ML-r²SCAN predicts that Be2Ni7Ge22 [P-6, no. 174] has a √⟨v_F²⟩ of 5.33 ×10⁵ m/s.

ML-r2SCAN+rVV10 predicts that Ta3NbB [Cmcm, no. 63] has a D(E_F) of 0.69 per eV per atom.